Compound & Functional & Remark & Ideal work of separation (W_sep) [J/m²] \\
\hline
P63mc BeO(10-10) on Fd-3m Ge(110), fit 2 & ML-r2SCAN+rVV10 & this method failed a lab check & 0.48 \\
Pbcm PbO(100) on Fd-3m Si(110), fit 2 & ML-r2SCAN+rVV10 & this method failed a lab check & 0.34 \\
P4/mmm FePt(001)/F-43m GaN(110) & ML-r2SCAN+rVV10 & this method failed a lab check & 2.84 \\
Pm-3m KMgF3(100)/R-3m GeSb2Te4(0001) & ML-r2SCAN+rVV10 & this method failed a lab check & 0.28 \\